Machine-learning estimates, not calculations

| Formula | Functional | Remark | Work of separation [J m-2] |
|---|---|---|---|
| Pd(001) coating on YF3(010) | ML-estimated r2SCAN+rVV10 | this method failed a lab check: a work of adhesion's change between two substrates | 0.5 |